Surrogate-model predictions

ML-HSE06 run on zincblende gallium monophosphide, Ca–O defect pair (Ca_Ga–O_P) (remark: shallow levels aren't counted) finished: (0/-1) thermodynamic transition level below the conduction band edge = 0.43 eV
estimated r2SCAN run on ordered zincblende In0.5Ga0.5As [No. 115], B hopping between interstitial positions, -1 charge state finished: migration barrier = 0.96 eV
ML-predicted HSE06 run on zincblende aluminium arsenide [No. 216], N hopping between interstitial positions, +1 charge state finished: migration barrier = 1.77 eV
ML-predicted HSE06 run on beta-Ga2O3 [C2/m], Si on O's site next to Zr on Ga's site (remark: shallow levels aren't counted) finished: (+5/+3) thermodynamic transition level above the valence band edge = 1.87 eV
surrogate r2SCAN run on bulk 2H-tungsten(IV) sulfide [No. 194], Cl hopping between interstitial positions, +1 charge state finished: migration barrier = 0.9 eV
ML-estimated HSE06 run on m-zirconium(IV) oxide, Cl–Hf defect pair (Cl_O–Hf_Zr) finished: pairing energy (> 0 is attractive) for Cl_O[0] + Hf_Zr[0] ⇌ (Cl_O-Hf_Zr)[0] = 0.09 eV
ML-HSE06 run on hexagonal lanthanum sesquioxide [No. 164], Fe–Sb defect pair (Fe_La–Sb_La) finished: pairing energy (> 0 is attractive) for neutral pair from neutral constituents = 0.35 eV
ML-estimated r2SCAN run on monoclinic hafnium(IV) oxide [No. 14], As hopping between interstitial positions, +1 charge state finished: migration barrier = 2.76 eV
ML-HSE06 run on zincblende indium monophosphide [No. 216], vacancy–O defect pair (V_In–O_i) finished: pairing energy (> 0 is attractive) for V_In[-3] + O_i[0] ⇌ (V_In-O_i)[-3] = 0.22 eV
ML-estimated HSE06 run on BN [F-43m], Ba on B's site next to interstitial Mn (remark: shallow levels aren't counted) finished: (0/-1) thermodynamic transition level above the valence band edge = 5.06 eV
ML-predicted HSE06 run on hexagonal gallium mononitride, Hf–vacancy defect pair (Hf_Ga–V_Ga) finished: pairing energy (> 0 is attractive) for Fermi energy at mid-gap = 1.26 eV
ML-predicted r2SCAN run on Sc2O3 [Ia-3], Fe migration by the interstitial mechanism, bixbyite, charge +2 finished: migration barrier = 1.5 eV
estimated HSE06 run on ordered Hf0.5Zr0.5O2 [No. 7], Sc–Mn defect pair (Sc_Hf–Mn_i), chemically ordered alloy (remark: shallow levels aren't counted) finished: (+5/+4) thermodynamic transition level above the valence band edge = 0.4 eV
ML-predicted HSE06 run on ZrSiO4 [I41/amd], Sn migration by the interstitial mechanism, zircon-type, charge +4 finished: migration barrier = 1.33 eV
ML-estimated HSE06 run on zinc-blende GaAs [F-43m], Be on Ga's site next to Cl on As's site (remark: shallow levels aren't counted) finished: (+1/-1) thermodynamic transition level above the valence band edge = 1.21 eV
estimated HSE06 run on cubic diindium trioxide, Y–C defect pair (Y_In–C_i) (remark: shallow levels aren't counted) finished: (+1/0) thermodynamic transition level below the conduction band edge = 0.16 eV